Machine-learning estimates, not calculations

ML-estimated r2SCAN+rVV10 gives sodium sulfide (110) (Fm-3m)/Ca3AsN(100) (Pnma) a work of separation of 0.65 J/m^2.
ML-estimated r2SCAN+rVV10 gives hafnium dihydride (112) (I4/mmm)/molybdenum phosphide (0001) (P-6m2) a work of separation of 3.49 J/m^2.
ML-estimated r2SCAN+rVV10 predicts that VTc(110) (Pm-3m)/potassium uranate (001) (I4/mmm) (remark: this method failed a lab check: work of separation) has a work of separation of 1.03 J/m^2.
ML-estimated r2SCAN+rVV10 predicts that erbium arsenide (100) (Fm-3m)/alumina(0001) (R-3c) (remark: this method failed a lab check: work of separation) has a work of separation of 1.34 J/m^2.
ML-estimated r2SCAN+rVV10 gives SrMg2Bi2(0001) (P-3m1)/sodium bismuthate (0001) (R-3) a work of separation of 1.9 J/m^2.
ML-estimated r2SCAN+rVV10 predicts that tellurium(10-10) (P3121)/boron subphosphide (10-11) (R-3m) has a work of separation of 1.57 J/m^2.
ML-estimated r2SCAN+rVV10 predicts that IrGe4(10-10) (P3121)/Rb2HgO2(101) (I4/mmm) (remark: this method failed a lab check: work of separation) has a work of separation of 1.21 J/m^2.
ML-estimated r2SCAN+rVV10 predicts that HfRu(100) (Pm-3m)/silver iodide (100) (F-43m) (remark: this method failed a lab check: work of separation) has a work of separation of 2.07 J/m^2.